Within ML-r2SCAN+U, Ba2Ca5AgW8O32 in P1 is found to have an elastic constant (C66) of 37.8 GPa.

monoclinic La2RuGe2 in C2/m was studied in ML-DFT (r2SCAN), where its elastic constant (C66) equals 39.7 GPa.

YTeRhB2C in I-4m2 was studied in ML-DFT (r2SCAN), where its elastic constant (C66) equals 114.6 GPa.

orthorhombic Pd3Y3Au4 in Amm2 was studied in ML-DFT (r2SCAN), where its elastic constant (C66) equals 45.3 GPa.